Task: estimate the ML-r²SCAN+U result for tetragonal BaGeMnO₅ (P4₃).
Answer: formation energy -2.28 eV/atom

Task: estimate the ML-r2SCAN meta-GGA result for monoclinic BiRh₂S₆Tl (P2₁/m).
Answer: bulk modulus 49.3 GPa

Task: estimate the ML-r2SCAN meta-GGA result for a dilute O solute in beta-calcium.
Answer: heat of solution from its element -3.96 eV

Task: estimate the ML-HSE06+SOC result for GaAs/AlSb on InP(001) (remark: this method failed a lab check).
Answer: hole barrier from the first layer into the second -0.25 eV

Task: estimate the ML-r²SCAN+rVV10, averaged at 300 K result for triclinic Co₇InO₁₂ (P1̄).
Answer: mean hole mass 5.1 mₑ

Task: estimate the ML-r²SCAN, quasi-harmonic to first order result for ScMnCoSi (Fm-3m).
Answer: mean linear thermal expansion at 300 K by r2SCAN 13.8 10⁻⁶/K

Q: What does an ML model of a dielectric-dependent hybrid+SOC give for the Sr₀.₅Ca₀.₅Zr₀.₇₅Hf₀.₂₅O₃–PbTiO₃ heterointerface, (001) orientation, at the in-plane lattice constant of SrTiO₃ (remark: this method failed a lab check)?
A: The hole barrier from the first layer into the second is -1.57 eV.

Task: estimate the ML-r2SCAN meta-GGA result for trigonal erbium oxyselenide (Er₂O₂Se) (P3̄m1).
Answer: electronic permittivity 5.14

Task: estimate the ML-r2SCAN meta-GGA result for amorphous SiO2/HfO2 with an oxide layer of 75% Y and 25% V (remark: a learned potential made the glass; this method failed a lab check; the HfO2 is largely crystalline).
Answer: threshold shift -0.314 V

Task: estimate the ML-r2SCAN meta-GGA result for amorphous Co42Al26Y26Ta6 (remark: a learned potential made the glass).
Answer: formation energy -0.13 eV/atom

Q: What does ML-r²SCAN+rVV10 give for Al3Sc(111) on Hf-ended SrHfO3(101) (orthorhombic perovskite structure) (remark: this method failed a lab check)?
A: The work of separation is 1.35 J/m².

Task: estimate the ML-r2SCAN meta-GGA result for hexagonal Cu₃Ge₂RuSc₃ (P6̄2m).
Answer: shear modulus 57 GPa

Task: estimate the ML-r2SCAN meta-GGA result for BaSn(OH)6 (P21/c).
Answer: hole mass 8.6 m_e

Task: estimate the ML-HSE06+D3 result for TiSnSe4 (P-3m1).
Answer: predicted band gap 0.22 eV

Q: What does ML-r2SCAN meta-GGA give for the (001) surface of K3Ta2MoO9 (C2/m)?
A: The ionization energy is 3.38 eV.

Task: estimate the ML-r2SCAN meta-GGA result for the (100) surface of TaPdPt (Pnma).
Answer: surface energy 2.24 J/m2